Pb(111)/TaN(101̄1) (ε-TaN type) interface by ML-r2SCAN+rVV10 (remark: this method failed a lab check) => interface separation energy 1.5 J m-2
Cr(110)/lithium niobate-structured LiTaO₃(101̄0) interface by ML-r2SCAN+rVV10 (remark: this method failed a lab check) => interface separation energy 1.8 J m-2
Ag(111)/SiO₂(001) (α-cristobalite type) interface by ML-r2SCAN+rVV10 (remark: this method failed a lab check) => interface separation energy 1.3 J m-2
Nb(110) on Al2SiO5(001) (andalusite structure) by ML-r2SCAN+rVV10 (remark: this method failed a lab check) => interface separation energy 1.5 J m-2
Zn(0001)/GeO₂(110) (rutile type) interface by ML-r2SCAN+rVV10 (remark: this method failed a lab check) => interface separation energy 0.8 J m-2
Zn(0001)/Ti-terminated 211 MAX-structured Ti₂SnC(0001) interface by ML-r2SCAN+rVV10 (remark: this method failed a lab check) => interface separation energy 3.5 J m-2
Zn(0001)/pseudobrookite-structured Ta₃N₅(110) interface by ML-r2SCAN+rVV10 (remark: this method failed a lab check) => interface separation energy 0.9 J m-2
Be(0001) on Mo-ended Mo3Si(001) (A15 structure) by ML-r2SCAN+rVV10 (remark: this method failed a lab check) => interface separation energy 3.4 J m-2
Sn(100)/delafossite-structured CuAlO₂(011̄2) interface by ML-r2SCAN+rVV10 (remark: this method failed a lab check) => interface separation energy 0.6 J m-2
TiAl(101)/fluorite-structured NiSi₂(110) interface by ML-r2SCAN+rVV10 (remark: this method failed a lab check) => interface separation energy 3.2 J m-2
Rh(001)/aluminium diboride-structured YB₂(101̄1) interface by ML-r2SCAN+rVV10 (remark: this method failed a lab check) => interface separation energy 4.4 J m-2
Sb(0001)/rhombohedral perovskite-structured LaAlO₃(112̄0) interface by ML-r2SCAN+rVV10 (remark: this method failed a lab check) => interface separation energy 0.4 J m-2
Ru(0001) on RuO2(101) (rutile structure) by ML-r2SCAN+rVV10 (remark: this method failed a lab check) => interface separation energy 3.1 J m-2
Cu₃Au(111)/fluorite-structured BaF₂(111) interface by ML-r2SCAN+rVV10 (remark: this method failed a lab check) => interface separation energy 0.5 J m-2
Os(0001) on AlF3(01−12) (rhombohedral trifluoride structure) by ML-r2SCAN+rVV10 (remark: this method failed a lab check) => interface separation energy 0.5 J m-2
Fe(110)/Ti-terminated 211 MAX-structured Ti₂SC(0001) interface by ML-r2SCAN+rVV10 (remark: this method failed a lab check) => interface separation energy 4.6 J m-2